# Properties predicted by machine learning for real and hypothetical materials

Crystal	Space group	Case	Theory	Remark	Result
P22H26Cl2N2O2	P-1	-	ML-r2SCAN + SOC	-	r2SCAN band gap with spin-orbit coupling 2.94 eV
Rb2Te3	#62	substitutional I on the Te site	ML-r2SCAN+rVV10 with HSE06 band edges	further charges may be stable	trap depth Ec − Et (+1/0) 0.80 eV
Np3Zr3AsN3	#221	-	ML-r²SCAN	-	lowest plasmon energy ħω_pl 15.4 eV
GaLiTeP	#9	(11-2) facet, from the bulk band edges	ML-r²SCAN	-	electron affinity χ 3.67 eV